ML-r2SCAN+rVV10 predicts that monolayer PtTe2 on Sb(0001) has a unrelaxed work of separation of 0.31 J/m².
ML-r2SCAN+rVV10 gives the As(01-12)/1L ZrNCl junction a unrelaxed work of separation of 0.27 J/m².
ML-r2SCAN+rVV10 predicts that monolayer h-BN on NbN(100) has a unrelaxed work of separation of 0.54 J/m².
ML-r2SCAN+rVV10 gives the W(110)/1L PdS2 junction a unrelaxed work of separation of 4.94 J/m².
ML-r2SCAN+rVV10 predicts that monolayer TiS3 on Rh(111) has a unrelaxed work of separation of 2.44 J/m².
ML-r2SCAN+rVV10 predicts that the Re(10-10)/1L GeS junction has a unrelaxed work of separation of 3.63 J/m².
ML-r2SCAN+rVV10 gives the Ag(110)/1L SnSe junction a unrelaxed work of separation of 0.95 J/m².
ML-r2SCAN+rVV10 gives the NbS2/1L ZrNCl junction a unrelaxed work of separation of 0.24 J/m².
ML-r2SCAN+rVV10 predicts that the Ca2N/1L MoSe2 junction has a unrelaxed work of separation of 1.55 J/m².
ML-r2SCAN+rVV10 predicts that monolayer α-In2Se3 (octahedral In down) on Ag(111) has a unrelaxed work of separation of 0.87 J/m².
ML-r2SCAN+rVV10 gives the Nb2CS2/1L SnS junction a unrelaxed work of separation of 0.41 J/m².
ML-r2SCAN+rVV10 gives the Y(0001)/1L Bi2Se3 junction a unrelaxed work of separation of 5.33 J/m².
ML-r2SCAN+rVV10 predicts that the Sn(101)/1L ZrNCl junction has a unrelaxed work of separation of 0.26 J/m².
ML-r2SCAN+rVV10 gives the V(110)/1L phosphorene junction a unrelaxed work of separation of 5.73 J/m².
ML-r2SCAN+rVV10 predicts that the Td-MoTe2/1L ZrSe2 junction has a unrelaxed work of separation of 0.27 J/m².
ML-r2SCAN+rVV10 predicts that the NbS2/1L MoSSe (S side down) junction has a unrelaxed work of separation of 0.34 J/m².